Properties predicted by machine learning for materials that may not exist (not calculations).

According to ML-HSE06 + spin-orbit coupling, a Ga0.0625Al0.9375As/Ga0.8125In0.1875As heterostructure, coherently strained to (001)-oriented InP (remark: this method failed a lab check) has a valence band offset E_v(Al0.9375Ga0.0625As) − E_v(In0.1875Ga0.8125As) of -0.47 eV. At the ML-HSE06 + spin-orbit coupling level, In0.25Al0.75As/Al0.5625Ga0.4375As on AlP(001) (remark: this method failed a lab check) shows a valence band offset E_v(In0.25Al0.75As) − E_v(Al0.5625Ga0.4375As) of 0.00 eV. According to ML-HSE06 + spin-orbit coupling, GaSb/In0.4375Al0.4375Ga0.125As on GaSb(001) (remark: this method failed a lab check) has a valence band offset E_v(GaSb) − E_v(In0.4375Al0.4375Ga0.125As) of 0.62 eV. According to ML-HSE06 + spin-orbit coupling, a Ge0.96875Si0.03125/Ge0.3125Si0.6875 heterostructure, coherently strained to (001)-oriented Si0.375Ge0.625 (remark: this method failed a lab check) has a valence band offset E_v(Si0.03125Ge0.96875) − E_v(Si0.6875Ge0.3125) of 0.54 eV. At the ML-HSE06 + spin-orbit coupling level, a GaSb/Ga0.0625Al0.9375P heterostructure, coherently strained to (001)-oriented InP (remark: this method failed a lab check) shows a valence band offset E_v(GaSb) − E_v(Al0.9375Ga0.0625P) of 1.44 eV. At the ML-HSE06 + spin-orbit coupling level, In0.8125Ga0.1875As0.375P0.625/In0.25Al0.75As0.875P0.125 on InAs(001) (remark: this method failed a lab check) shows a valence band offset E_v(In0.8125Ga0.1875As0.375P0.625) − E_v(In0.25Al0.75As0.875P0.125) of 0.07 eV. At the ML-HSE06 + spin-orbit coupling level, an Al0.5625Ga0.4375As0.9375P0.0625/Hg0.375Zn0.4375Cd0.1875S heterostructure, coherently strained to (001)-oriented GaP0.5Sb0.5 (remark: this method failed a lab check) shows a valence band offset E_v(Al0.5625Ga0.4375As0.9375P0.0625) − E_v(Hg0.375Zn0.4375Cd0.1875S) of 0.83 eV. According to ML-HSE06 + spin-orbit coupling, In0.75Ga0.25As0.8125P0.1875/GaSb on InP(001) (remark: this method failed a lab check) has a valence band offset E_v(In0.75Ga0.25As0.8125P0.1875) − E_v(GaSb) of -0.86 eV. According to ML-HSE06 + spin-orbit coupling, InAs0.8125Sb0.1875/Al0.625Ga0.375Sb on InAs(001) (remark: this method failed a lab check) has a valence band offset E_v(InAs0.8125Sb0.1875) − E_v(Al0.625Ga0.375Sb) of -0.14 eV. According to ML-HSE06 + spin-orbit coupling, Si0.875Sn0.125/In0.4375Ga0.5625As0.0625P0.9375 on ZnSe(110) (remark: this method failed a lab check) has a valence band offset E_v(Si0.875Sn0.125) − E_v(In0.4375Ga0.5625As0.0625P0.9375) of 0.55 eV. According to ML-HSE06 + spin-orbit coupling, a GaSb0.0625As0.9375/Al0.4375In0.5625P heterostructure, coherently strained to (001)-oriented InAs (remark: this method failed a lab check) has a valence band offset E_v(GaAs0.9375Sb0.0625) − E_v(In0.5625Al0.4375P) of 0.68 eV. At the ML-HSE06 + spin-orbit coupling level, In0.4375Al0.5625As0.9375P0.0625/In0.75Ga0.25P on AlAs0.6875Sb0.3125(001) (remark: this method failed a lab check) shows a valence band offset E_v(In0.4375Al0.5625As0.9375P0.0625) − E_v(In0.75Ga0.25P) of 0.10 eV. According to ML-HSE06 + spin-orbit coupling, a Ge/Ge0.59375Si0.40625 heterostructure, coherently strained to (001)-oriented Si0.5Ge0.5 (remark: this method failed a lab check) has a valence band offset E_v(Ge) − E_v(Si0.40625Ge0.59375) of 0.43 eV. According to ML-HSE06 + spin-orbit coupling, an In0.1875Al0.8125As0.0625Sb0.9375/Cd0.875Hg0.125Se heterostructure, coherently strained to (001)-oriented GaSb (remark: this method failed a lab check) has a valence band offset E_v(In0.1875Al0.8125As0.0625Sb0.9375) − E_v(Hg0.125Cd0.875Se) of 1.08 eV. According to ML-HSE06 + spin-orbit coupling, a Zn0.875Cd0.0625Mg0.0625Se/In0.25Al0.75As0.9375P0.0625 heterostructure, coherently strained to (001)-oriented GaP (remark: this method failed a lab check) has a valence band offset E_v(Zn0.875Cd0.0625Mg0.0625Se) − E_v(In0.25Al0.75As0.9375P0.0625) of -0.67 eV. At the ML-HSE06 + spin-orbit coupling level, GaAs0.375Sb0.625/Cd0.375Mg0.625S0.1875Se0.8125 on InP(001) (remark: this method failed a lab check) shows a valence band offset E_v(GaAs0.375Sb0.625) − E_v(Cd0.375Mg0.625S0.1875Se0.8125) of 1.97 eV.